{"formula": "N-terminated diamond(001)–LaGa2 interface", "xc": "ML-r²SCAN", "interfacial energy [J m-2]": 2.4}